{"compound": "LaHf6N4", "space_group": "R-3m, no. 166", "method": "ML-r²SCAN", "room-temperature resistivity [uOhm cm]": 53}
{"compound": "Y3S4", "space_group": "Cmmm, no. 65", "method": "ML-r²SCAN", "room-temperature resistivity [uOhm cm]": 26.1}
{"compound": "SrCaMg2Si2", "space_group": "P-3m1, no. 164", "method": "ML-r²SCAN", "room-temperature resistivity [uOhm cm]": 75}
{"compound": "La2In4Pd9Au9", "space_group": "R-3m, no. 166", "method": "ML-r²SCAN", "room-temperature resistivity [uOhm cm]": 26.6}
{"compound": "SrCoGe3", "space_group": "I4mm", "method": "ML-r²SCAN", "room-temperature resistivity [uOhm cm]": 25.8}
{"compound": "Hf5Ti3InN8", "space_group": "Cmmm", "method": "ML-r²SCAN", "room-temperature resistivity [uOhm cm]": 51}
{"compound": "Rb2Po5", "space_group": "C2/m, no. 12", "method": "ML-r²SCAN", "room-temperature resistivity [uOhm cm]": 75}
{"compound": "Ca2Pd2In", "space_group": "C2/c", "method": "ML-r²SCAN", "room-temperature resistivity [uOhm cm]": 20.1}